# ML estimates for possibly hypothetical materials (not simulated directly)

Task: estimate the ML-r²SCAN+U result for F5KNiRa in Cm.
Answer: estimated band gap volume deformation potential 0.23 eV